Properties predicted by machine learning for known or invented materials:

At the ML-r²SCAN level, Na₃Tl₃SnO₈ (P1, no. 1) shows a Debye sound velocity v_D of 2.50 km/s.
According to ML-r²SCAN, NaBa3Ru2O9 (P63/mmc) has a Debye sound velocity v_D of 2.87 km/s.
At the ML-r²SCAN level, MnAuBi₂ (P3̄m1, no. 164) shows a Debye sound velocity v_D of 1.54 km/s.
At the ML-r²SCAN level, Sc₂MgAs (P6₃/mmc, no. 194) shows a Debye sound velocity v_D of 3.40 km/s.